Output of a DFT surrogate for possibly hypothetical materials.

Task: estimate the ML-r2SCAN+rVV10 result for a-Al₀.₅₅Lu₀.₄₅O₁.₁₁N₀.₂₆ (remark: a learned potential made the glass).
Answer: formation energy -3.06 eV/atom

Q: What does ML-r2SCAN+rVV10 give for amorphous In52Si13S35 (remark: a learned potential made the glass)?
A: The formation energy is -0.35 eV/atom.

Task: estimate the ML-r2SCAN+rVV10 result for a-ZrO₂–SnO₂ (76 mol% ZrO₂, 24 mol% SnO₂) (remark: a learned potential made the glass).
Answer: formation energy -3.20 eV/atom

Q: What does ML-r2SCAN+rVV10 give for a-SiO₂–HfO₂ (65 mol% SiO₂, 35 mol% HfO₂) (remark: a learned potential made the glass)?
A: The formation energy is -3.18 eV/atom.

Task: estimate the ML-r2SCAN+rVV10 result for amorphous Zr88Al12 oxide (remark: a learned potential made the glass).
Answer: formation energy -3.62 eV/atom

Q: What does ML-r2SCAN+rVV10 give for a-Si₀.₇₈Ba₀.₁₃Na₀.₀₉O₁.₃₇N₀.₂₄ (remark: a learned potential made the glass)?
A: The formation energy is -2.68 eV/atom.

Task: estimate the ML-r2SCAN result for Pd₄₇Fe₄₂B₁₁ metallic glass (at.%) (remark: a learned potential made the glass).
Answer: formation energy -0.01 eV/atom

Task: estimate the ML-r2SCAN+rVV10 result for a-Mo₈₈Zn₆N₃H₃ (at.%, density 3.173 g/cm³) (remark: a learned potential made the glass).
Answer: formation energy 0.48 eV/atom

Q: What does ML-r2SCAN+rVV10 give for a-Zn₀.₈₈Si₀.₁₂O₀.₇₂N₀.₂₇ (remark: a learned potential made the glass)?
A: The formation energy is -1.39 eV/atom.

Q: What does ML-r2SCAN+rVV10 give for a-B₃₈C₂₉H₁₂N₂₁ (density 3.148 g/cm³) (remark: a learned potential made the glass)?
A: The formation energy is -0.03 eV/atom.

Q: What does ML-r2SCAN+rVV10 give for a-Zn₅Te₅₆Se₃₉ (at.%) (remark: a learned potential made the glass)?
A: The formation energy is 0.04 eV/atom.

Q: What does ML-r2SCAN+rVV10 give for a-SnO₂–Al₂O₃ (78 mol% SnO₂, 22 mol% Al₂O₃) (remark: a learned potential made the glass)?
A: The formation energy is -2.20 eV/atom.

Q: What does ML-r2SCAN give for W₇₃Si₉B₁₈ metallic glass (at.%) (remark: a learned potential made the glass)?
A: The formation energy is 0.17 eV/atom.

Task: estimate the ML-r2SCAN+rVV10 result for amorphous Bi57Si43 oxide (remark: a learned potential made the glass).
Answer: formation energy -2.11 eV/atom

Q: What does ML-r2SCAN give for W₅₈Fe₃₃Nb₉ metallic glass (at.%) (remark: a learned potential made the glass)?
A: The formation energy is 0.36 eV/atom.

Q: What does ML-r2SCAN+rVV10 give for a-Zr₆₀Si₁₄H₂₆ (at.%, density 1.526 g/cm³) (remark: a learned potential made the glass)?
A: The formation energy is -0.44 eV/atom.

Q: What does ML-r2SCAN+rVV10 give for a-In₄₁Te₅₉ (at.%) (remark: a learned potential made the glass)?
A: The formation energy is -0.31 eV/atom.

Q: What does ML-r2SCAN give for amorphous W31Al23Hf18La28 (remark: a learned potential made the glass)?
A: The formation energy is 0.12 eV/atom.

Task: estimate the ML-r2SCAN+rVV10 result for amorphous Si38Se51Te11 (remark: a learned potential made the glass).
Answer: formation energy -0.29 eV/atom

Q: What does ML-r2SCAN+rVV10 give for a-HfO₂–Ta₂O₅–Sc₂O₃–Al₂O₃ (69.3 mol% HfO₂, 13.7 mol% Ta₂O₅, 11.8 mol% Sc₂O₃, 5.2 mol% Al₂O₃) (remark: a learned potential made the glass)?
A: The formation energy is -3.55 eV/atom.

Q: What does ML-r2SCAN+rVV10 give for a-Ge₁₉Sb₃₇Se₄₄ (at.%) (remark: a learned potential made the glass)?
A: The formation energy is -0.08 eV/atom.

Q: What does ML-r2SCAN give for amorphous Zr67Al33 (remark: a learned potential made the glass)?
A: The formation energy is -0.20 eV/atom.

Q: What does ML-r2SCAN+rVV10 give for a-Al₃Te₇₄Se₂₃ (at.%) (remark: a learned potential made the glass)?
A: The formation energy is 0.07 eV/atom.

Q: What does ML-r2SCAN+rVV10 give for a-TeO₂–Nb₂O₅–GeO₂–La₂O₃ (81.6 mol% TeO₂, 8.9 mol% Nb₂O₅, 6.7 mol% GeO₂, 2.8 mol% La₂O₃) (remark: a learned potential made the glass)?
A: The formation energy is -1.57 eV/atom.

Task: estimate the ML-r2SCAN+rVV10 result for a-P₂O₅–SiO₂ (61.3 mol% P₂O₅, 38.7 mol% SiO₂) (remark: a learned potential made the glass).
Answer: formation energy -2.38 eV/atom

Q: What does ML-r2SCAN give for Fe₆₆Hf₁₅Al₁₄Cu₅ metallic glass (at.%) (remark: a learned potential made the glass)?
A: The formation energy is -0.01 eV/atom.

Q: What does ML-r2SCAN+rVV10 give for amorphous Sc48Nb36Al9Ta7 oxide (remark: a learned potential made the glass)?
A: The formation energy is -3.32 eV/atom.

Task: estimate the ML-r2SCAN+rVV10 result for a-HfO₂–Al₂O₃–Ta₂O₅–B₂O₃ (83 mol% HfO₂, 8.2 mol% Al₂O₃, 4.7 mol% Ta₂O₅, 4.1 mol% B₂O₃) (remark: a learned potential made the glass).
Answer: formation energy -3.54 eV/atom

Task: estimate the ML-r2SCAN+rVV10 result for amorphous Al83Te10La7 oxynitride with 39% N (remark: a learned potential made the glass).
Answer: formation energy -2.34 eV/atom

Task: estimate the ML-r2SCAN+rVV10 result for a-In₀.₅₈Ba₀.₂Hf₀.₁₄La₀.₀₈O₁.₀₃N₀.₂₉ (remark: a learned potential made the glass).
Answer: formation energy -2.12 eV/atom

Q: What does ML-r2SCAN+rVV10 give for a-La₂O₃–ZrO₂ (36.1 mol% La₂O₃, 63.9 mol% ZrO₂) (remark: a learned potential made the glass)?
A: The formation energy is -3.72 eV/atom.

Task: estimate the ML-r2SCAN+rVV10 result for a-Al₂O₃–SrO–La₂O₃–SiO₂ (43.5 mol% Al₂O₃, 38.2 mol% SrO, 9.2 mol% La₂O₃, 9.2 mol% SiO₂) (remark: a learned potential made the glass).
Answer: formation energy -3.32 eV/atom